Machine-learning estimates, not calculations

- hexagonal Pd2Si(10-10) on rhombohedral BaTiO3(11-20): ML-predicted r2SCAN+rVV10 (remark: this method failed a lab check: work of separation) work of separation 1.25 J m-2
- Fm-3m Al(100) on R-3 Pd20Te7(11-20): ML-predicted r2SCAN+rVV10 work of separation 3.17 J m-2
- perovskite YScO3(001) on columbite CaNb2O6(100): ML-predicted r2SCAN+rVV10 work of separation 1.03 J m-2
- bcc K(100) on cubic ZrB12(100): ML-predicted r2SCAN+rVV10 work of separation 1.48 J m-2
- cubic YPd3(100) on trigonal La2O3(0001): ML-predicted r2SCAN+rVV10 (remark: this method failed a lab check: work of separation) work of separation 1.25 J m-2
- rhombohedral BaSnF6(11-20) on rhombohedral Cs2O(0001): ML-predicted r2SCAN+rVV10 work of separation 0.46 J m-2
- hexagonal VB2(10-11) on α-Ti3SiC2(0001): ML-predicted r2SCAN+rVV10 work of separation 4.72 J m-2
- monoclinic Nb2Se3(10-1) on cubic ZnSe(110): ML-predicted r2SCAN+rVV10 (remark: this method failed a lab check: work of separation) work of separation 0.32 J m-2
- I41/amd TbAsO4(100) on Fm-3m Rb2SnCl6(111): ML-predicted r2SCAN+rVV10 work of separation 0.49 J m-2
- I4/mmm Rb2HgO2(001) on Fm-3m BaSe(100): ML-predicted r2SCAN+rVV10 work of separation 0.22 J m-2
- cubic ScAl3(110) on hexagonal AuSn(10-11): ML-predicted r2SCAN+rVV10 work of separation 2.44 J m-2
- tetragonal YSi2(001) on chalcopyrite CaGeN2(001): ML-predicted r2SCAN+rVV10 (remark: this method failed a lab check: work of separation) work of separation 2.06 J m-2
- fcc Pd(100) on cubic CdSe(110): ML-predicted r2SCAN+rVV10 (remark: this method failed a lab check: work of separation) work of separation 1.82 J m-2
- Pb(111) on Ta-ended Ta2N(0001) (ε-Fe2N structure): ML-predicted r2SCAN+rVV10 (remark: this method has passed no lab check, and failed one on pairs that react) work of separation 2.71 J m-2
- Fm-3m Ca(110) on Amm2 BaTiO3(100): ML-predicted r2SCAN+rVV10 (remark: this method failed a lab check: work of separation) work of separation 2.38 J m-2
- NiAs-type RhTe(10-10) on CsCl-type SmRh(110): ML-predicted r2SCAN+rVV10 work of separation 1.97 J m-2
- cubic LaH2(110) on α-Pt2Si(100): ML-predicted r2SCAN+rVV10 work of separation 1.96 J m-2
- fcc Al(110) on orthorhombic BiInO3(100): ML-predicted r2SCAN+rVV10 (remark: this method failed a lab check: work of separation) work of separation 1.83 J m-2
- orthorhombic Cu2GeTe3(010) on hexagonal NiAs(10-11): ML-predicted r2SCAN+rVV10 work of separation 1.01 J m-2
- Pnma TiB(001) on P42/mnm RuO2(110): ML-predicted r2SCAN+rVV10 work of separation 6.36 J m-2
- Pnma PdGe(101) on I4/mmm Ba2HfS4(001): ML-predicted r2SCAN+rVV10 (remark: this method failed a lab check: work of separation) work of separation 0.86 J m-2
- antifluorite Ir2P(110) on cubic Nb3Al2C(110): ML-predicted r2SCAN+rVV10 work of separation 4.52 J m-2
- cubic TiW(111) [bcc (111)] on rhombohedral Sb2Te3(0001): ML-predicted r2SCAN+rVV10 (remark: this method failed a lab check: work of separation) work of separation 2.37 J m-2
- L12 CuAu3(110) on orthorhombic Ta5B6(010): ML-predicted r2SCAN+rVV10 work of separation 3.42 J m-2